# Estimates from a network trained on simulations for known or invented materials

ML-r2SCAN+rVV10 run on Sr2Mg6AlICl22 in R-3m finished: conduction-band effective mass = 6 m_0
ML-r2SCAN run on CdTiN2 in I-42d, (102) surface, from the bulk band edges finished: VBM depth below vacuum = 4.8 eV